Machine-learning estimates, not calculations

[ML-estimated r2SCAN+rVV10] Ibam V6Si5(010) on Pm-3m LaPb3(100): work of interfacial separation = 2.04 J/m2